Machine-learning estimates, not calculations

baddeleyite-type HfO2, Y dopant on a Hf site neighboring Hf on the O site by estimated HSE (remark: shallow levels aren't counted) => (+1/+3) defect level below the bottom of the conduction band 2.32 eV
h-BN, interstitial Ni atom neighboring a Ba dopant on a B site by ML-HSE (remark: shallow levels aren't counted) => (0/+1) defect level below the bottom of the conduction band 3.53 eV